Estimated by a model fitted to DFT

formula, method, work of separation [J/m²]
Fm-3m Pd(111)/Pnma PtSi(011) stack, ML-predicted r2SCAN+rVV10, 3.7